Machine-learning estimates, not calculations

formula  symmetry  system  functional  remark  result
θ-Al2O3  C2/m  complex of Ti substituting for Al and a Li interstitial  surrogate HSE06  -  pair binding energy for a Fermi level at the conduction band's bottom 0.7 eV
wurtzite GaN  -  As_Ga-Ca_Ga pair  ML-estimated HSE06  -  reaction energy gain for As_Ga(0) + Ca_Ga(-1) → As_Ga–Ca_Ga(-1) 0.35 eV
4H-SiC  -  F_C-S_C pair  ML-estimated HSE06  -  binding energy associated with F_C(-1) + S_C(0) → F_C–S_C(-1) 1.66 eV
m-HfO2  -  Li_Hf-Si_Hf pair  surrogate HSE06  shallow levels aren't counted  -1/-3 ionization level above the VBM 1.87 eV